tetragonal Ce₃Cr₂CoSb₆ (P4/nmm, tetragonal), neutral Co-site vacancy, Co-rich
functional: ML-DFT-r2SCAN
formation enthalpy: 0.33 eV

hexagonal LaAuSn (P-62m, hexagonal), neutral Sn-site vacancy, Sn-rich
functional: ML-DFT-r2SCAN
formation enthalpy: 1.75 eV

TlPS2 (P21/c), neutral P vacancy, P-rich
functional: ML-r2SCAN+rVV10
formation enthalpy: 1.86 eV

orthorhombic Re₃B₂Pd₃ (Cmmm, orthorhombic), neutral Pd-site vacancy, Pd-rich
functional: ML-DFT-r2SCAN
formation enthalpy: 1.48 eV

La2GaSb (Cmcm), neutral La vacancy, La-rich
functional: ML-DFT-r2SCAN
formation enthalpy: 3.37 eV

trigonal KAl₂GeAs (P-3m1, trigonal), neutral Ge-site vacancy, Ge-rich
functional: ML-DFT-r2SCAN
formation enthalpy: 2.60 eV

ZrTiPdN (I4mm), neutral N vacancy, N-rich
functional: ML-DFT-r2SCAN
formation enthalpy: 4.11 eV

BeAl2O4 (Pnma), neutral Be vacancy, Be-rich
functional: ML-DFT-r2SCAN
formation enthalpy: 9.05 eV

HBe2AlO4 (R-3m), neutral O vacancy, O-rich
functional: ML-DFT-r2SCAN
formation enthalpy: 6.21 eV

Fr3LiTa2Mo4Se8 (P-1), neutral Se vacancy, Se-rich
functional: ML-DFT-r2SCAN
formation enthalpy: 3.59 eV

KHf20HTe8 (Pm), neutral Te vacancy, Te-rich
functional: ML-DFT-r2SCAN
formation enthalpy: 3.26 eV

monoclinic Zr₂TiSe₂ (C2/m, monoclinic), neutral Se-site vacancy, Se-rich
functional: ML-DFT-r2SCAN
formation enthalpy: 4.37 eV

hexagonal LaAgSn (P6₃mc, hexagonal), neutral Sn-site vacancy, Sn-rich
functional: ML-r2SCAN+rVV10
formation enthalpy: 3.20 eV

La2Ta9Al3 (I41/acd), neutral Al vacancy, Al-rich
functional: ML-DFT-r2SCAN
formation enthalpy: 3.05 eV

cubic Zn₄Se₃S (P-43m, cubic), neutral Se-site vacancy, Se-rich
functional: ML-DFT-r2SCAN
formation enthalpy: 3.90 eV

orthorhombic Cu₂As₆Co (Fmmm, orthorhombic), neutral Co-site vacancy, Co-rich
functional: ML-DFT-r2SCAN
formation enthalpy: 1.57 eV

monoclinic TiInF₇ (P2₁/c, monoclinic), neutral F-site vacancy, F-rich
functional: ML-r2SCAN+U
formation enthalpy: 4.62 eV

orthorhombic Zr₆VRu₅ (Immm, orthorhombic), neutral Ru-site vacancy, Ru-rich
functional: ML-DFT-r2SCAN
formation enthalpy: 2.58 eV

hexagonal SrPt₂Si (P6₃/mmc, hexagonal), neutral Si-site vacancy, Si-rich
functional: ML-DFT-r2SCAN
formation enthalpy: 2.75 eV

orthorhombic K₂Li₄SbAs (Pmm2, orthorhombic), neutral Sb-site vacancy, Sb-rich
functional: ML-DFT-r2SCAN
formation enthalpy: 3.67 eV

tetragonal BaCaTe (P4/nmm, tetragonal), neutral Te-site vacancy, Te-rich
functional: ML-r2SCAN+rVV10
formation enthalpy: 4.63 eV

zinc-blende cobalt mononitride, neutral Co-site vacancy, Co-rich
functional: ML-DFT-r2SCAN
formation enthalpy: 2.46 eV

iron vanadate-II, neutral vanadium-site vacancy, V-rich
functional: ML-r2SCAN+U
formation enthalpy: 11.50 eV

In2GeTe4 (P21), neutral Te vacancy, Te-rich
functional: ML-r2SCAN+rVV10
formation enthalpy: 1.40 eV

orthorhombic Ca₂RhCd₃As₄ (Fdd2, orthorhombic), neutral Ca-site vacancy, Ca-rich
functional: ML-DFT-r2SCAN
formation enthalpy: 4.03 eV

Fr2In2As2O (C2/m), neutral O vacancy, O-rich
functional: ML-DFT-r2SCAN
formation enthalpy: 3.70 eV

hexagonal YBe₂ (P6₃/mmc, hexagonal), neutral Be-site vacancy, Be-rich
functional: ML-DFT-r2SCAN
formation enthalpy: 1.23 eV

trigonal ZnHfF₆ (P-31c, trigonal), neutral Hf-site vacancy, Hf-rich
functional: ML-DFT-r2SCAN
formation enthalpy: 16.49 eV

LaCuAl (C2/m), neutral Cu vacancy, Cu-rich
functional: ML-DFT-r2SCAN
formation enthalpy: 0.99 eV

VLiO3 (Pmma), neutral O vacancy, O-rich
functional: ML-DFT-r2SCAN
formation enthalpy: 3.34 eV

orthorhombic Mo₂RhB₂ (Pnnm, orthorhombic), neutral Rh-site vacancy, Rh-rich
functional: ML-DFT-r2SCAN
formation enthalpy: 2.00 eV

cubic MnNRhSn (F-43m, cubic), neutral N-site vacancy, N-rich
functional: ML-DFT-r2SCAN
formation enthalpy: 0.06 eV